A fitted model's guesses for materials that may not exist (not first-principles results).

## RhMnSi2 [No. 123]
ML-DFT-r2SCAN results
second-order elastic constant C12: 159 GPa

## RbY2AgS4 [Cmcm]
ML-DFT-r2SCAN results
specific heat capacity at constant volume c_V (T = 298 K): 0.37 J/(g K)

## ordered CdSe0.25S0.75 [No. 160]
ML-DFT-r2SCAN results
frequency of the highest polar LO mode: 297 cm⁻¹

## CaAg2GeS4 [Pmn21]
ML-r2SCAN+rVV10 results
m_h* (∥ c): 1.9 m_e

## Hg0.5Zn0.5Se0.5Te0.5/InP on a (001) InP substrate
ML-HSE06 with spin–orbit coupling results
estimated band gap E_g of the second layer: 1.4 eV

## Sc5Si2Bi2 [No. 71]
ML-r2SCAN+rVV10 results
density of states at the Fermi level with spin-orbit coupling: 0.62 per eV per atom

## ordered MgSe0.6S0.4 [No. 12]
ML-DFT-r2SCAN results
phonon free energy F_ph(600 K): -132 meV/atom

## CaO2H2-II
ML-r2SCAN shifted to the HSE06 gap results
refractive index at 589 nm: 1.6

## Ti4C2InTe [No. 187]
ML-DFT-r2SCAN results
elastic modulus (E): 246 GPa

## SrZrF6 [P21/c], at 300 K
ML-DFT-r2SCAN results
κ_lat: 1.1 W/m·K

## TaRaAsO6 [No. 163], at a temperature of 300 K
ML-DFT-r2SCAN results
median heat-carrier speed: 2.2 km/s

## Ru3IrIn2Mg4 [No. 1]
ML-DFT-r2SCAN results
spectral width of the hyperbolic regime: 0.00 eV